Compound  Symmetry  Theory  Resistivity at 300 K [μΩ cm]
Ir1 O5 Sr3  No. 2  ML-DFT-r2SCAN  101
N4 Ra1 Sc6  No. 139  ML-DFT-r2SCAN  34.8
rock salt ZrP  -  ML-DFT-r2SCAN  20.1
Sr9ScAg2Pd3  Pmma  ML-PBEsol + SOC  74
As4 Gd3 Pd4  No. 71  ML-DFT-r2SCAN  77
Ba2ZnTcO6  Fm-3m  ML-PBEsol + SOC  108
Cu4 Ho3 Si4  No. 12  ML-DFT-r2SCAN  22.1
C5 Ti3 Zn4  No. 166  ML-DFT-r2SCAN  26.9